Estimates, from a fitted model

ML-estimated high-frequency dielectric constant:
Ba2Ca2Fe12O22: 4.6
Al₀.₃₈In₀.₆₂N: 5.4
AgCr₅Se₈: 11
ClF5 [C2/c]: 2.4
Ga₁.₈Cu₀.₃₃S₂.₆₇: 5.7
V₂HfBaO₈: 3.7
Mn₀.₂₅Mg₀.₇₅I₂O₆: 3.7
ZnCa₂Sb₂ [Cmc2₁]: 11
SnNb₅PO₁₃: 6.1
MgGeP2: 8
MnHgI2Br: 5.2
W₄Gd₂O₁₁: 5.9
CoNd₂BaSe₅: 7.8
ClGd₆O₂₂Ti₆Y: 5.1
NiTlF₃: 3.1
Pr₃V₄Rb₃O₁₆: 3.5
Cs6Mg21As12P4: 6.5
InSrRb₃S₄: 3.8
NBrO: 3.5
Al0.64In0.13Fe0.069Ga0.161N: 4.7
In0.05Ga0.95As: 11
Mn1.928Fe0.482Cr0.35O4: 5.7
Y6Fe4Ge8O29: 3.5
CdMgSi₂P₄: 9